Estimated by a model fitted to DFT

## zinc-blende GaSb, +2 state of Hf_i
surrogate r2SCAN results
migration barrier: 1.42 eV

## anatase TiO2, C on O's site next to a vacancy of Ti
estimated HSE06 results
binding energy (positive if they attract) (C_O(+4) + v_Ti(-4) → C_O–v_Ti(0)): 3.66 eV

## monoclinic HfO2, Be on Hf's site next to interstitial Be
ML-estimated HSE06 results
binding energy (attraction positive) for Be_Hf(-2) + Be_i(+2) → Be_Hf–Be_i(0): 2.59 eV

## wurtzite AlN, nearest-neighbour pair of the Co_i defect and Mg on the Al sublattice
ML-predicted HSE06 results
binding energy (positive if they attract) (between neutral defects): 4.78 eV

## 2H-MoS2, nearest-neighbor pair of Ge substituting for Mo and an As_Mo substitution
ML-estimated HSE06 results
complex binding energy, As_Mo(0) + Ge_Mo(-1) → As_Mo–Ge_Mo(-1): 0.4 eV

## Ga2O3 [C2/m], Ag interstitial [+2], β-phase
ML-r2SCAN results
diffusion barrier: 0.33 eV

## 4H-SiC [P63mc], C on the Si sublattice in the first coordination shell of Sb substituting for C
ML-predicted HSE06 results
remark: shallow levels aren't counted
transition level above valence band (+2/+1): 0.27 eV

## wurtzite GaN, Y substituting for Ga beside Y replacing a Ga atom
ML-predicted HSE06 results
binding energy (positive if they attract) (between neutral defects): -0.11 eV

## BN [F-43m], Cl replacing a N atom next to O on the N site
estimated HSE06 results
binding energy of the neutral pair: 1.41 eV

## hafnon, HfSiO4, K on Si's site next to interstitial N
ML-estimated HSE06 results
remark: shallow levels aren't counted
ε(-2/-3) referenced to the valence band edge: 4.25 eV

## alpha-Al2O3 [R-3c], complex of carbon substituting for oxygen and an I_O substitution
surrogate HSE06 results
Fermi-level-dependent binding energy at the valence band's top: -2.34 eV

## ceria (CeO2), nearest-neighbour configuration of Mg at a site normally held by Ce and a single Mg atom replacing Ce
estimated HSE06 results
remark: shallow levels aren't counted
transition level below conduction band (-2/-4): 1.94 eV

## monoclinic ZrO2, one Ga atom in place of a host Zr atom immediately neighbouring Si at a site normally held by O
ML-HSE06 results
remark: shallow levels aren't counted
transition level above valence band (+3/+1): 3.09 eV

## bixbyite In2O3, nearest-neighbour configuration of the S-on-O substitution and an interstitial Cr atom
ML-estimated HSE06 results
complex binding energy with E_F at mid-gap: -0.39 eV

## rutile SnO2 [P42/mnm], Be on the Sn site paired with Ta in place of one Sn atom
ML-estimated HSE06 results
binding energy (positive if they attract) (Be_Sn(-2) + Ta_Sn(+1) → Be_Sn–Ta_Sn(-1)): 1.29 eV

## SnO [P4/nmm], W migration by the interstitial mechanism, tetragonal, charge +2
ML-predicted HSE06 results
migration barrier: 1.22 eV

## alpha-quartz SiO2 [P3221], C on Si's site next to Te on O's site
ML-predicted HSE06 results
remark: shallow levels aren't counted
transition level above valence band (+1/0): 2.16 eV

## Nb [Im-3m], Ag_Nb–V_Nb complex, bcc
surrogate r2SCAN results
hopping barrier for long-range diffusion: 1.07 eV

## c-Si, Mg substituting for Si beside an In_Si substitution
ML-HSE06 results
binding energy (positive if they attract) (between neutral defects): 1.65 eV

## rock-salt MgO, As on Mg's site next to interstitial N
ML-predicted HSE06 results
remark: shallow levels aren't counted
+5/+4 level relative to the VBM: 0.03 eV

## GeO2 [P3121], interstitially diffusing W carrying total charge +4, α-quartz
ML-estimated r2SCAN results
migration barrier: 1.57 eV

## LiTaO3 [R3c], migration of interstitial Sn, rhombohedral, charge 0
ML-predicted r2SCAN results
rate-limiting migration barrier: 0.76 eV

## 2H-WS2 [P63/mmc], nearest-neighbor pair of indium on the tungsten site and substitutional arsenic on the sulfur sublattice
ML-predicted HSE06 results
binding energy (positive if they attract) (As_S(0) + In_W(-1) → As_S–In_W(-1)): 0.14 eV

## CaF2 [Fm-3m], complex of Be in place of one Ca atom and Ge in place of one Ca atom
estimated HSE06 results
remark: shallow levels aren't counted
-2/-3 level, VBM-referenced: 8.75 eV

## β-Si3N4, single C atom replacing N with one Mg atom in place of a host Si atom as its nearest neighbour
ML-predicted HSE06 results
fixed-charge binding energy for C_N(-1) + Mg_Si(-2) → C_N–Mg_Si(-3): -2.08 eV

## zinc-blende AlAs, Te_As-Na_i complex
ML-estimated HSE06 results
binding energy (positive if they attract) (Fermi level at the valence band's top): -0.38 eV

## zinc-blende GaAs, nearest-neighbour pair of the Ge_Ga substitutional defect and Be substituting for Ga
estimated HSE06 results
binding energy at E_F = the valence band's top: 0.27 eV

## BAs [F-43m], vacancy-mediated manganese diffusion, zinc-blende, on B's site, paired with a vacancy of B, charge -1
estimated r2SCAN results
activation energy for migration: 3.48 eV

## HfZrO4 [Pc], As on Hf's site next to Y on Zr's site, an ordered alloy
surrogate HSE06 results
remark: shallow levels aren't counted
0/-2 transition level relative to the CBM (downward): 1.98 eV

## Ta [Im-3m], substitutional P on the Ta sublattice diffusing with a Ta vacancy, bcc
estimated r2SCAN results
migration barrier: 1.09 eV

## cuprite Cu2O, Be_Cu-H_i pair
estimated HSE06 results
binding energy for all-neutral constituents: 1.14 eV